According to an ML model of a learned potential, amorphous Si54Al43Ti3 oxide has a mass density (ρ) of 2.43 g/cm3. At the ML model of a learned potential level, amorphous Mg46Al42Sb6Y6 oxide shows a mass density (ρ) of 3.28 g/cm3. At the ML model of a learned potential level, melt-quenched amorphous Si12.4Sc11.1Ta10.1O66.5 shows a mass density (ρ) of 4.43 g/cm3. At the ML model of a learned potential level, melt-quenched amorphous SiTeSeS (atomic ratio Si:Te:Se:S = 14:26:40:20) shows a mass density (ρ) of 3.86 g/cm3. According to an ML model of a learned potential, amorphous silicon lanthanum oxide (La/(Si+La) = 0.14) has a mass density (ρ) of 2.75 g/cm3. According to an ML model of a learned potential, amorphous Sr43Mg38Ge19 oxide has a mass density (ρ) of 3.89 g/cm3. At the ML model of a learned potential level, melt-quenched amorphous Al18.3Y17.9Si6.4O37.9N19.5 shows a mass density (ρ) of 4.05 g/cm3. At the ML model of a learned potential level, melt-quenched amorphous Si19.8Al12.4Ti3.2O64.6 shows a mass density (ρ) of 2.42 g/cm3. According to an ML model of a learned potential, amorphous Si59Al31Ta10 oxide has a mass density (ρ) of 2.85 g/cm3. According to an ML model of a learned potential, melt-quenched amorphous Ta17.9Si15.9O45.7N20.5 has a mass density (ρ) of 5.37 g/cm3. According to an ML model of a learned potential, melt-quenched amorphous GeTeSe (atomic ratio Ge:Te:Se = 27:25:48) has a mass density (ρ) of 4.42 g/cm3. According to an ML model of a learned potential, amorphous Sc61As39 oxynitride with 5% N has a mass density (ρ) of 3.93 g/cm3. At the ML model of a learned potential level, melt-quenched amorphous AsTe (atomic ratio As:Te = 68:32) shows a mass density (ρ) of 5.11 g/cm3. At the ML model of a learned potential level, amorphous As47Si9S44 shows a mass density (ρ) of 3.04 g/cm3. At the ML model of a learned potential level, melt-quenched amorphous Mg23.2Si15.6Ti3.4O50.8N6.9 shows a mass density (ρ) of 2.86 g/cm3. At the ML model of a learned potential level, amorphous Si95Sc5 oxynitride with 27% N shows a mass density (ρ) of 2.54 g/cm3.